Machine-learning estimates, not calculations

ML-predicted r2SCAN+rVV10 predicts that Be(0001) (P6<sub>3</sub>/mmc)/LiRhO<sub>2</sub>(0001) (R-3m) (remark: this method failed a lab check: work of separation) has a work of separation of 0.78 J/m².
ML-predicted r2SCAN+rVV10 gives TiN(001) on Al-ended AlB2(0001) (aluminium diboride structure) (remark: this method has passed no lab check, and failed one on pairs that react) a work of separation of 1.6 J/m².
ML-predicted r2SCAN+rVV10 gives NiTe<sub>2</sub>(0001) (P-3m1)/TiSb<sub>2</sub>(101) (I4/mcm) a work of separation of 0.86 J/m².
ML-predicted r2SCAN+rVV10 predicts that La(111) (Fm-3m)/BeSe(111)A (F-43m) (remark: this method failed a lab check: work of separation) has a work of separation of 1.79 J/m².
ML-predicted r2SCAN+rVV10 predicts that PdAs<sub>2</sub>(100) (Pa-3)/Co<sub>2</sub>MnGa(100) (Fm-3m) has a work of separation of 2.92 J/m².
ML-predicted r2SCAN+rVV10 gives Pm-3m HoMg(100) on P63/mmc Ti(0001) a work of separation of 2.91 J/m².
ML-predicted r2SCAN+rVV10 gives KMgF<sub>3</sub>(100) (Pm-3m)/ZnGeAs<sub>2</sub>(100) (I-42d) a work of separation of 0.48 J/m².
ML-predicted r2SCAN+rVV10 gives Ir(001)/NiSi(210) (remark: this method has passed no lab check, and failed one on pairs that react) a work of separation of 4.63 J/m².